Estimates, from a fitted model

# ML-estimated volume per atom [Å^3]; ML-estimated Debye temperature Θ_D [kelvins]
KSnH3 = 19.42 205
Sr3Bi(CrO3)3 = 12.94 432
hexagonal Be2Cd (P6_3/mmc, hexagonal) = 12.06 476
In2Si3H3C15S18 = 19.92 196
TeSeSO2Cl2 = 23.2 175
CaSi6O5Br2H4 = 17.46 293
YbMnC = 14.67 307
Na2B12S8Br12O17 = 19.90 206
RbC2O4N4H3 = 11.69 262
Na7H10O4 = 11.72 403
ZrNiN = 11.83 488
Rb3Ta3Si2O13 = 14.25 416
K4.6Ga0.4WO6 = 17.50 281
Cu3Sb0.7Sn0.3S4 = 19.57 292
H2IrS3 = 15.23 266
CdSc6H6C9Br13 = 20.9 195